Estimates, from a fitted model

Columns: ML-estimated bulk modulus [GPa]; ML-estimated thermal conductivity [W m⁻¹ K⁻¹]; ML-estimated Debye temperature θ_D [K]
lutetium oxide LuO$_{4}$ (P4/mbm): 90 3.3 338
ZnAg2C4N4: 20.1 1.1 172
Zn0.5Fe0.5: 119 41 372
tantalum cobalt boride Ta$_{0.65}$Co$_{0.35}$B: 306 26 585
ordered TiIn$_{0.5}$Ga$_{0.5}$ (P6$_{3}$/mmc): 104 21 370
zinc carbide Zn$_{7}$C$_{3}$ (Pbca): 123 6.2 436
YAl6 (Pm-3m): 76 42 445
K$_{0.12}$Na$_{1.88}$MgC$_{2}$O$_{6}$: 66 2.7 517
iron gallium oxide Fe$_{1.41}$Ga$_{1.59}$O$_{4}$: 190 7.4 509
Na$_{3}$Mg$_{6}$Cd$_{3}$Fe$_{2}$F$_{27}$: 77 2.6 437
Ho$_{2}$Ti$_{4}$Zn$_{2}$C$_{9}$N$_{18}$: 75 3.5 418
intermetallic Fe$_{2}$Bi (Fd$\bar{3}$m): 92 6.8 223
CaSc$_{3}$B$_{7}$O$_{16}$: 137 5.9 719
H$_{2}$Se: 7.9 4.2 166
TaVSi: 211 19 447
K$_{0.8}$Na$_{1.2}$MgC$_{2}$O$_{6}$: 59 2.4 488
iron chromium arsenide Fe$_{0.31}$Cr$_{1.69}$As (P$\bar{6}$2m): 119 2.7 354
magnesium iron oxide Mg$_{0.3}$Fe$_{2.7}$O$_{4}$: 183 7.4 557
barium rhenium fluoride BaReF$_{9}$: 24.7 1.0 212
molybdenum gallium silicide Mo$_{2}$Ga$_{2}$Si: 157 9 417
B$_{1.2}$As$_{1.8}$W$_{5}$: 295 13 354
Ga$_{6}$Cd$_{5}$Ge$_{2}$O$_{18}$: 141 3.7 390
terbium iron oxide Tb$_{4}$Fe$_{2}$O$_{9}$: 150 4.6 433
CaDy2S4: 71 2.0 287